Values estimated by a neural network for known or invented materials:

[ML-r2SCAN+rVV10] bilayer Ti2PTe2 (remark: this method failed a lab check): work of separation = 0.371 J/m²
[ML-r2SCAN] tetragonal V7Fe (space group I4/mmm, #139): plasma frequency = 5.24 eV
[ML-r2SCAN+rVV10 with HSE06 band edges] AlSiSe3 (space group P-31m), N on Se's site (remark: further charges may be stable): transition level above valence band (0/-1) = 0.71 eV
[ML-r2SCAN with HSE06 band edges] cubic Sr6ZrO8 (space group Fm-3m, #225), Bi-for-O substitution (remark: further charges may be stable): transition level above valence band (+1/0) = 2.84 eV
[ML-r2SCAN+rVV10] CuHgSCl (space group Pmma): estimated band gap = 1.00 eV
[ML-r2SCAN+rVV10 with HSE06 band edges] P-62m Pd2Si(11-21) on P63mc GaN(0001)A (remark: this method failed a lab check): electron barrier = 1.15 eV
[ML-r2SCAN] trigonal La3Sb3Mo4RhO24 (space group P312, #149): bulk modulus = 118 GPa
[ML-r2SCAN+rVV10] bilayer LaGeI (remark: this method failed a lab check): work of separation = 0.230 J/m²
[ML-r2SCAN] BiRu on amorphous ZrO2 (remark: a learned potential made the glass; this method failed a lab check): effective work function = 4.34 eV
[ML-r2SCAN+rVV10 with HSE06 band edges] single-layer phosphorene/VSe2 (remark: this method failed a lab check): electron barrier = 1.17 eV
[ML-r2SCAN and r2SCAN+rVV10] orthorhombic CaCuO2 (space group Pmna, #53): static dielectric constant = 13.5
[ML-HSE06] (40-1)-oriented monoclinic CaHgO2 surface (space group C2/m, #12), from the bulk band edges: ionization energy = 6.07 eV
[an ML model of the study of adsorption in HSE06+D4 (starting from r2SCAN+rVV10's structures)] (010)-oriented monoclinic Cd2TiGeN4 surface (space group Pc, #7): adsorption energy of S by HSE06+D4 = -0.67 eV
[ML-r2SCAN+rVV10 with HSE06 band edges] rhombohedral AlF3(01-12)/orthorhombic AlInN2(100) [wurtzite (11-20)] junction: valence offset (film less substrate) = -4.67 eV
[ML-r2SCAN] Ru2Si–SiGe(001) interface: interface energy = 0.21 J/m²
[ML-r2SCAN] hexagonal Ti3In4Ba (space group P63/mmc, #194): shear modulus = 37.5 GPa